Surrogate-model predictions

cubic perovskite KMgH3(100)/cubic GaP(100) | ML-predicted r²SCAN+rVV10 | ideal work of separation 0.98 J/m²
R-3m PtTe(0001) on P-3m1 Zr5Te6(10-10) | ML-predicted r²SCAN+rVV10 | ideal work of separation 0.52 J/m²
cubic Sc3InN(100)/hexagonal NbSi2(10-10) | ML-predicted r²SCAN+rVV10 | ideal work of separation 2.94 J/m²
tetragonal Ti2N(110)/NaCl-type KI(110) | ML-predicted r²SCAN+rVV10 (remark: this method failed a lab check: work of separation) | ideal work of separation 0.84 J/m²
orthorhombic V3B4(001)/hexagonal InN(10-10) | ML-predicted r²SCAN+rVV10 (remark: this method failed a lab check: work of separation) | ideal work of separation 3.16 J/m²
Na(110) coating on CoSi2(111) | ML-predicted r²SCAN+rVV10 (remark: this method has passed no lab check, and failed one on pairs that react) | ideal work of separation 1.78 J/m²
orthorhombic Ti3B4(001)/trigonal Ti2O(01-11) | ML-predicted r²SCAN+rVV10 | ideal work of separation 2.41 J/m²
P63/mmc Ti(0001) on Pnma ZrPtGe(100) | ML-predicted r²SCAN+rVV10 | ideal work of separation 4.2 J/m²
tetragonal MgF2(101)/hexagonal BeO(0001)A | ML-predicted r²SCAN+rVV10 | ideal work of separation 1.96 J/m²
Im-3m V(110) on Ia-3 Y2O3(110) | ML-predicted r²SCAN+rVV10 (remark: this method failed a lab check: work of separation) | ideal work of separation 1.88 J/m²
Fm-3m PrN(100) on P63mc MgTe(10-10) | ML-predicted r²SCAN+rVV10 | ideal work of separation 0.62 J/m²
P63/mmc Cd(0001) on P63/mmc Zr3Al3C5(0001) | ML-predicted r²SCAN+rVV10 | ideal work of separation 1.51 J/m²
cubic BP(100)/tetragonal ZnP2(001) | ML-predicted r²SCAN+rVV10 | ideal work of separation 1.56 J/m²
orthorhombic TiGe2(010)/rhombohedral InF3(0001) | ML-predicted r²SCAN+rVV10 (remark: this method failed a lab check: work of separation) | ideal work of separation 0.82 J/m²
hexagonal TiB2(10-11)/rhombohedral CuAlO2(01-12) | ML-predicted r²SCAN+rVV10 (remark: this method failed a lab check: work of separation) | ideal work of separation 1.36 J/m²
TiSi2(010) [Cmcm]/cubic YIr2(100) | ML-predicted r²SCAN+rVV10 | ideal work of separation 4.06 J/m²
orthorhombic Cr3C2(100)/L12 ScRh3(110) | ML-predicted r²SCAN+rVV10 | ideal work of separation 4.95 J/m²
I41/amd Sn(101) on Fd-3m ZnGa2O4(111) | ML-predicted r²SCAN+rVV10 (remark: this method failed a lab check: work of separation) | ideal work of separation 1.98 J/m²
cubic TiIr3(111)/trigonal SrMg2Sb2(0001) | ML-predicted r²SCAN+rVV10 (remark: this method failed a lab check: work of separation) | ideal work of separation 2.15 J/m²
rhombohedral La4Ti3O12(0001)/rhombohedral Ba3As2O8(0001) | ML-predicted r²SCAN+rVV10 | ideal work of separation 1.36 J/m²
monoclinic Ca3V2O8(11-2)/tetragonal CuGaSe2(103) | ML-predicted r²SCAN+rVV10 | ideal work of separation 0.85 J/m²
orthorhombic AgCuS(010)/orthorhombic CaZrO3(010) | ML-predicted r²SCAN+rVV10 | ideal work of separation 0.54 J/m²
P63/mmc Zn(0001) on Fm-3m PbTe(111) | ML-predicted r²SCAN+rVV10 (remark: this method failed a lab check: work of separation) | ideal work of separation 0.47 J/m²
body-centered tetragonal Pa(101)/orthorhombic Nb2B3(010) | ML-predicted r²SCAN+rVV10 | ideal work of separation 4.42 J/m²
chalcopyrite CuInTe2(110)/rhombohedral ZnSnF6(01-12) | ML-predicted r²SCAN+rVV10 | ideal work of separation 0.29 J/m²
hexagonal WN(0001)/cubic Ar(111) | ML-predicted r²SCAN+rVV10 (remark: this method failed a lab check: work of separation) | ideal work of separation 0.38 J/m²
pyrite-type PdSb2(100)/orthorhombic perovskite SrNbO3(010) | ML-predicted r²SCAN+rVV10 | ideal work of separation 1.29 J/m²
cubic Nb3Pt(110)/cubic LaPb3(100) | ML-predicted r²SCAN+rVV10 | ideal work of separation 2.56 J/m²
hexagonal Hf2S(0001)/B1 LiH(100) | ML-predicted r²SCAN+rVV10 (remark: this method failed a lab check: work of separation) | ideal work of separation 1.27 J/m²
cubic Ir(100)/cubic ScAuSn(110) | ML-predicted r²SCAN+rVV10 (remark: this method failed a lab check: work of separation) | ideal work of separation 4.27 J/m²
cubic FeCo(110)/tetragonal ZnSnP2(110) | ML-predicted r²SCAN+rVV10 (remark: this method failed a lab check: work of separation) | ideal work of separation 2.71 J/m²
orthorhombic BaPdS2(110)/hexagonal AlN(0001)A | ML-predicted r²SCAN+rVV10 | ideal work of separation 1 J/m²